Machine-learning estimates, not calculations

ML-estimated r2SCAN+rVV10 predicts that I4/mcm KN3(112) on Fm-3m LiBr(100) has an ideal work of separation (W_sep) of 0.3 J m-2.
ML-estimated r2SCAN+rVV10 gives the cubic AcH2(111)/C40 NbGe2(0001) interface an ideal work of separation (W_sep) of 2.1 J m-2.
ML-estimated r2SCAN+rVV10 gives the cubic Nb3Al2C(110)/cubic SrZrO3(110) interface (remark: this method failed a lab check: work of separation) an ideal work of separation (W_sep) of 2 J m-2.
ML-estimated r2SCAN+rVV10 predicts that Sn(100) on Al2O3(11−20) (corundum structure) (remark: this method failed a lab check: a work of adhesion's change between two substrates) has a separation work of 0.6 J m-2.
ML-estimated r2SCAN+rVV10 predicts that the monoclinic Ni5Ge3(100)/zircon-type ZrSiO4(100) interface (remark: this method failed a lab check: work of separation) has an ideal work of separation (W_sep) of 1.1 J m-2.
ML-estimated r2SCAN+rVV10 gives R-3m KPrO2(0001) on P-3m1 SrMg2Sb2(0001) an ideal work of separation (W_sep) of 0.4 J m-2.
ML-estimated r2SCAN+rVV10 predicts that CuPd(110)/N-terminated tungsten carbide-structured TaN(10−12) (remark: this method has passed no lab check, and failed one on pairs that react) has a separation work of 2.1 J m-2.
ML-estimated r2SCAN+rVV10 predicts that the cubic CoSi2(111)/CaFe2O4-type SrIn2O4(101) interface (remark: this method failed a lab check: work of separation) has an ideal work of separation (W_sep) of 1.6 J m-2.
ML-estimated r2SCAN+rVV10 predicts that the bcc Cr(100)/tetragonal TiH2(101) interface has an ideal work of separation (W_sep) of 2.6 J m-2.
ML-estimated r2SCAN+rVV10 gives the bcc Li(110)/monoclinic Ir4Si5(10-1) interface an ideal work of separation (W_sep) of 2.5 J m-2.
ML-estimated r2SCAN+rVV10 predicts that the bcc Ta(100)/tetragonal Ba2ZnN2(101) interface (remark: this method failed a lab check: work of separation) has an ideal work of separation (W_sep) of 1.6 J m-2.
ML-estimated r2SCAN+rVV10 gives P4/mmm NbRu(101) on I4/mmm ZrH2(112) an ideal work of separation (W_sep) of 2.9 J m-2.
ML-estimated r2SCAN+rVV10 predicts that the cubic HfN(100)/tetragonal Ti5Si4(100) interface has an ideal work of separation (W_sep) of 2.7 J m-2.
ML-estimated r2SCAN+rVV10 gives R-3m Pt3Te4(0001) on Fm-3m HfO2(110) (remark: this method failed a lab check: work of separation) an ideal work of separation (W_sep) of 0.6 J m-2.
ML-estimated r2SCAN+rVV10 gives I4/m Ti5Se4(100) on I-42d CuInS2(101) (remark: this method failed a lab check: work of separation) an ideal work of separation (W_sep) of 0.6 J m-2.
ML-estimated r2SCAN+rVV10 gives the trigonal SrMg2As2(10-11)/4H-CdBr2(0001) interface an ideal work of separation (W_sep) of 0.2 J m-2.